Estimates, from a fitted model

# ML-estimated band-gap energy [eV]; ML-estimated enthalpy of formation ΔH_f [eV/atom]; ML-estimated thermal conductivity [W/mK]; ML-estimated Debye characteristic temperature [kelvin]
TmPS0.92Se0.08, 1.1 -1.70 2.44 343
CsLiSeS4, 2.3 -0.71 0.77 180
CsCeCd0.9Zn0.1Se3, 2.4 -1.62 0.83 159
Rb2NaYI6, 3.7 -1.66 0.50 119
Ho2C3N6, 4.0 -0.82 5.2 370
SmTm6ScCu6O18, 2.0 -2.74 2.06 412
Ag2Nd2SO3, 2.6 -2.32 1.94 299
Tl3Sb2Cl9 (Pnma), 3.0 -1.03 0.436 142
SiPPd, 1.0 -0.47 9.6 400
CuIrCS, 1.3 -0.06 4.91 243
Rb2NaTbCl6, 6.6 -2.44 0.87 197
Pb1.8Ba0.2Ti4O9F2, 3.1 -2.93 1.64 406
Si0.09Bi3Ge2.91O10.5, 3.6 -1.64 1.59 310
Nd6Cd(SiSe7)2 (P63), 2.0 -1.64 0.69 230
Sn0.92Os0.08Br2, 2.6 -0.81 0.57 126
BaNdAgSe3, 2.1 -1.75 0.97 209
CeNdTe3, 0.71 -1.68 0.81 186
Al4HNdO8, 6.2 -3.30 2.81 635
Ca8Tb3Ta3V2O25, 3.4 -3.35 1.75 462
MgCr0.75Al0.25GaTe4, 0.8 -0.62 1.03 196
Hf0.92Y0.08O1.925 (Fm-3m), 5.8 -3.87 3.35 454
Ca3Si0.2Ge0.8O, 0.8 -1.70 1.38 436
Eu3(SI)2, 2.1 -2.19 1.08 181
Hg8Fe5O15F, 2.1 -1.08 2.41 236